These calculated values have been blurred a little, so none is exact

diamond-cubic C in Fd-3m, no. 227, migration of the Sn interstitial, q=0, unpaired electrons: 2 by approximate HSE06 (remark: If the spin changes on the way, to 0 unpaired electrons, the barrier in r2SCAN could be as low as 5.76 eV; If the spin changes on the way, to 0 unpaired electrons, the barrier in HSE06 could be as low as 5.79 eV; In r2SCAN, in the smaller cell, this record's own spin lies at only 5.92 eV at the highest saddle of the path with 0 unpaired electrons) -> Em (3D) 6.48 eV
wurtzite OZn in P63mc, no. 186, Ga–vacancy pair moving on the Zn sublattice, q=-1 by approximate r2SCAN -> migration barrier within the (0 0 1) plane 1 eV
α-Al2O3 in R-3c, no. 167, Mg_Al–V_O by approximate HSE06 -> E_bind (Mg_Al[−] + V_O[+] ⇌ (Mg_Al-V_O)[0], > 0 is attractive) 0.78 eV
monoclinic O2Zr in P21/c, no. 14, N_O–Ta_Zr by approximate HSE06 (remark: N_O–Ta_Zr(+8) may not be converged) -> E_bind (N_O[5+] + Ta_Zr[+] + 2 h⁺ ⇌ (N_O-Ta_Zr)[8+], > 0 is attractive) -0.98 eV